Surrogate-model predictions

NbN(10-10) [P-6m2] on an Au2O3(100) [Fdd2] substrate was studied in ML-r2SCAN+rVV10 (remark: this method failed a lab check: work of separation), where its ideal work of separation equals 2.38 J m⁻². Within ML-r2SCAN+rVV10, LaRh2(111) [Fd-3m] on a ZrTe2(0001) [P-3m1] substrate is found to have an ideal work of separation of 1.57 J m⁻². Within ML-r2SCAN+rVV10, the VC(110)/Al3Sc(111) interface (remark: this method has passed no lab check, and failed one on pairs that react) is found to have an ideal work of separation of 3.84 J m⁻². Within ML-r2SCAN+rVV10, the C54-structured TiSi2(010)/CuPd(110) interface (remark: this method has passed no lab check, and failed one on pairs that react) is found to have an ideal work of separation of 3.65 J m⁻². Within ML-r2SCAN+rVV10, Mo(110) [Im-3m] on a Cu3NbS4(110) [P-43m] substrate (remark: this method failed a lab check: work of separation) is found to have an ideal work of separation of 2.09 J m⁻². Within ML-r2SCAN+rVV10, La10Si8O3(10-10) [P6/mmm] on a Na(110) [Im-3m] substrate is found to have an ideal work of separation of 0.91 J m⁻². AlAs(111)A [F-43m] on a Na2O(111) [Fm-3m] substrate was studied in ML-r2SCAN+rVV10, where its ideal work of separation equals 1.55 J m⁻². Fe3O4(100) [Fd-3m] on a ZrSi2(010) [Cmcm] substrate was studied in ML-r2SCAN+rVV10, where its ideal work of separation equals 2.5 J m⁻². Within ML-r2SCAN+rVV10, Fm-3m TiN(100) on Pnma CaTiO3(001) (remark: this method failed a lab check: work of separation) is found to have an ideal work of separation of 1.54 J m⁻². Within ML-r2SCAN+rVV10, P-31m Ta2N(10-10) on Pm-3n Nb3Pt(110) is found to have an ideal work of separation of 4.5 J m⁻². RhTe(10-10) [P6_3/mmc] on a Mg3Sb2(0001) [P-3m1] substrate was studied in ML-r2SCAN+rVV10 (remark: this method failed a lab check: work of separation), where its ideal work of separation equals 0.78 J m⁻². GaSb(110) [F-43m] on a LiAlGe(110) [F-43m] substrate was studied in ML-r2SCAN+rVV10, where its ideal work of separation equals 1.64 J m⁻². Pm-3m MgPd(100) on I4/mmm NbGa3(001) was studied in ML-r2SCAN+rVV10, where its ideal work of separation equals 2.97 J m⁻². P42/mnm TaO2(100) on P63/mmc NiSb(10-10) was studied in ML-r2SCAN+rVV10, where its ideal work of separation equals 0.81 J m⁻². TiB(210) [Pnma] on a Na(100) [Im-3m] substrate was studied in ML-r2SCAN+rVV10, where its ideal work of separation equals 1.05 J m⁻². the MoN(10−11)/Re(0001) interface was studied in ML-r2SCAN+rVV10 (remark: this method has passed no lab check, and failed one on pairs that react), where its ideal work of separation equals 4.7 J m⁻². Fm-3m Al(110) on Fd-3m CoCr2O4(100) was studied in ML-r2SCAN+rVV10 (remark: this method failed a lab check: work of separation), where its ideal work of separation equals 2.67 J m⁻². Within ML-r2SCAN+rVV10, Fd-3m ZrW2(111) on I4/mcm Hf2Si(001) is found to have an ideal work of separation of 4.94 J m⁻². Within ML-r2SCAN+rVV10, the YF3(010)/Ta(110) interface (remark: this method failed a lab check: a work of adhesion's change between two substrates) is found to have an ideal work of separation of 0.74 J m⁻². Co(0001) on LaGaO3(100) (orthorhombic perovskite structure) was studied in ML-r2SCAN+rVV10 (remark: this method failed a lab check: a work of adhesion's change between two substrates), where its ideal work of separation equals 1.6 J m⁻². Fm-3m ZrO2(111) on P4/nmm NaMgAs(001) was studied in ML-r2SCAN+rVV10, where its ideal work of separation equals 0.46 J m⁻². HfB2(10-11) [P6/mmm] on an Y2C(0001) [R-3m] substrate was studied in ML-r2SCAN+rVV10, where its ideal work of separation equals 2.76 J m⁻². Within ML-r2SCAN+rVV10, Pm-3n V3Si(110) on Pn-3m Ag2O(110) (remark: this method failed a lab check: work of separation) is found to have an ideal work of separation of 5.02 J m⁻². P6/mmm LaGa2(10-11) on Cmcm NiB(110) was studied in ML-r2SCAN+rVV10, where its ideal work of separation equals 2.9 J m⁻².